Estimates from a network trained on simulations for possibly hypothetical materials:

Within ML-r2SCAN+rVV10, PAsTe3 [R-3] is found to have an elastic constant (C12) of 25 GPa.
Pt3MgO6 [Cmmm] was studied in ML-r2SCAN meta-GGA, where its bulk over shear modulus equals 2.8.
Within ML-r2SCAN shifted to the HSE06 gap, GaAgSe2 [I-42d] is found to have a predicted onset above band gap of 0.13 eV.
Ni9GaRu2 [P4/mmm] was studied in ML-r2SCAN meta-GGA, where its lowest plasma frequency equals 4.0 eV.
Al6YLa5 [Immm] was studied in ML-r2SCAN meta-GGA, where its resistivity times mean free path equals 34 ×10⁻¹⁶ Ω m².
Within ML-r2SCAN meta-GGA, Mn2ThGe2 [I4/mmm] is found to have a reflectance (633 nm) of 51 %.
ZnPd3Ca2Sb4 [R-3m] was studied in ML-r2SCAN meta-GGA, where its colour CIELAB (L*) equals 68.
Within ML-r2SCAN meta-GGA, LiZnGaF6 [P42nm] is found to have a Debye temperature of 459 K.
Within ML-r2SCAN meta-GGA, Zn3Ga2MnTi3 [Cmmm] is found to have an interband ε2 (1.25 eV) of 30.
Rh3PrB [Pm-3m] was studied in ML-r2SCAN meta-GGA, where its hydrostatic bulk modulus equals 185 GPa.
Within ML-r2SCAN meta-GGA, Ga5Pt6In [Cmmm] (remark: probably metallic, and in good metals electrons carry most of the heat) is found to have a minimum lattice thermal conductivity of 0.68 W/(m K).
Within ML-r2SCAN meta-GGA, Ti5ZnN4 [C2/m] is found to have an absorption of a small sphere in water (700 to 1350 nm) of 4.7 μm²/μm³.
ordered Mg0.75Zn0.25In0.5Ga0.5 [Pbcm] was studied in ML-r2SCAN meta-GGA, where its Debye temperature equals 230 K.
Within ML-r2SCAN meta-GGA, Pd4Mg4Y3 [Immm] is found to have a reflectance (450 nm) of 50 %.
SrLaFeTaO6 [Pc] was studied in ML-r2SCAN+U and HSE06, where its largest harvesting figure equals 0.5 GPa.
Within ML-HSE06 hybrid DFT, an O vacancy (V_O) in W2CaBiO8 [P-1] (remark: further charges may be stable) is found to have a transition level below conduction band (0/-1) of 0.6 eV.
Within ML-r2SCAN meta-GGA, GaNb4Pb [P-3m1] is found to have a reflectance (450 nm) of 53 %.
C6H8NiN10S2 [Aea2] was studied in ML-r2SCAN+rVV10 shifted to the HSE06 gap, where its refractive index at 589 nm equals 1.9.
Within ML-r2SCAN + SOC, Ti4SnV6O24 [R-3] is found to have a conduction spin splitting coefficient α of 0.000 eV Å.
Within ML-r2SCAN+U, VTiMg3O7 [I4mm] is found to have a log moment slope with log volume of 0.3.
Within ML-r2SCAN meta-GGA, Ga4IrBa [P3m1] is found to have a longitudinal sound speed of 3.7 km/s.
Fe(MoO4)2 [R3] was studied in ML-r2SCAN+U, where its distance to the next valence band of its spin equals 0.02 eV.
Within ML-r2SCAN meta-GGA, NiFeEuP2 [I-4m2] is found to have a rms Fermi velocity of 2.8 ×10⁵ m/s.
Within ML-r2SCAN+rVV10, Sb2O3 [C2/m] is found to have a predicted least direct gap slope with log volume of 1.8 eV.